# A fitted model's guesses

InCa₈Cu₇F₃₂ (Cmmm, #65)
functional: ML-r²SCAN+U
estimated energy gap: 0.19 eV

Y2(CO3)3 (I213), F on O's site
functional: ML-r²SCAN with HSE06 band edges
remark: further charges may be stable
(0/-) level relative to the valence band maximum: 4.57 eV

BaGd₃YFeSe₇S₂ (P6₃, #173)
functional: ML-r²SCAN and HSE06
static dielectric constant ε0: 19.0

Na2LiRhH4 (I4/mmm), temperature: 300
functional: ML-r2SCAN
average LTC at 300 K excluding isotope scattering, from r2SCAN Boltzmann transport calculations: 4.4 W/(m·K)

CaAuSi (C2/m, #12)
functional: ML-r2SCAN
ωp: 4.26 eV

Lu₅YN₄ (P3̄m1, #164), (101̄2)-oriented surface
functional: ML-RPBE
RPBE Ead(OH): -2.60 eV

Zr3NbC4 (R-3m), (0001) surface
functional: ML-r²SCAN+rVV10
E_surf: 3.64 J m-2

Hf₂Ti₃In₂ (C2/m, #12)
functional: ML-r2SCAN
shear modulus: 54 GPa